# Output of a DFT surrogate for known or invented materials (not first-principles results)

formula & space group & theory & valence-band density-of-states effective mass [m₀] \\
\hline
Fr$_{2}$LiCr(CN)$_{6}$ & P2$_{1}$/c & ML-DFT-r2SCAN & 12.5 \\
Pb3In2TiO8 & P-3m1 & ML-DFT-r2SCAN & 2.87 \\
Rb$_{2}$TiAs$_{2}$ & Ibam & ML-r2SCAN+rVV10 & 1.15 \\
Sr$_{5}$HgTe$_{4}$S & P1 & ML-r2SCAN+rVV10 & 2.17 \\
In2(CN2)3 & R-3c & ML-DFT-r2SCAN & 7.2 \\
Rb$_{3}$BaCa$_{3}$Ge$_{2}$PbCl$_{17}$ & P-1 & ML-r2SCAN+rVV10 & 5.2 \\
Sr$_{2}$CaPdPt$_{2}$O$_{9}$ & R3c & ML-DFT-r2SCAN & 5.5 \\
Tm$_{4}$AgSn$_{2}$AsS$_{12}$ & C2/m & ML-DFT-r2SCAN & 2.74 \\
YAgO$_{2}$ & P6$_{3}$/mmc & ML-DFT-r2SCAN & 9.7 \\
LiZnScF$_{6}$ & P-31c & ML-DFT-r2SCAN & 17.1 \\
Si$_{24}$H$_{20}$N$_{2}$O$_{12}$ & P-1 & ML-r2SCAN+rVV10 & 4.3 \\
C3H10ClSi3O & P-1 & ML-r2SCAN+rVV10 & 6.4 \\